Crystal	Space group	Functional	Remark	Result
two-layer Sb5AlI2 slab	-	ML-r2SCAN+rVV10	this method failed a lab check	work of separation 0.256 J/m²
LaGd10Tc4AuSO25	P-1	ML-r2SCAN	-	hole mass 8.7 m_e